Estimates, from a fitted model

# ML-estimated shear modulus [GPa]; ML-estimated highest phonon frequency [cm^-1]; ML-estimated Debye temperature θ_D [kelvin]; ML-estimated enthalpy of formation [eV/atom]
SbH8Br5.9N2Cl0.1 [I41/amd], 6.0 2400 170 -0.48
Ce2Hf3O9, 83 720 420 -3.9
NaSc3FeP3O14, 53 1200 580 -3.0
RhCuNi, 71 260 380 0.00
Al0.16Pb0.84, 9.5 170 110 -0.01
TiCd2O4, 45.6 710 370 -2.2
BaNaF3, 30.8 340 350 -3.7
Nb2CuO [P63/mmc], 76 520 350 -1.0
Ho0.92Ce0.08, 23.7 150 170 -0.07
TaNbCo2O8, 93 880 510 -2.3
Cd2Ge, 25.9 140 230 0.01
Cd2Si [Fm-3m], 32.8 200 270 0.03
In0.2Bi3.8Si3O12, 48.5 1000 370 -2.2
Mn2TmB2, 97 640 480 -0.50
MnIrP, 84 440 340 -0.56
LaBaAsO, 30.0 390 240 -2.4
KSmNiWO6 [P21/m], 64 870 410 -2.5
Co2MnSn0.66Sb0.34, 79 270 370 -0.17
C4PtSnTi6, 105 680 520 -0.9
AlRu0.94Os0.06 [Pm-3m], 109 340 480 -0.60
Ba8Ga7.31Si4Ge34.69 [Pm-3n], 28.9 310 270 -0.30
Nb2Pd9S5, 32.8 380 220 -0.53
NaPrNiWO6, 67 840 420 -2.5
Zr1.84Ni2Sn1.16, 68 250 360 -0.66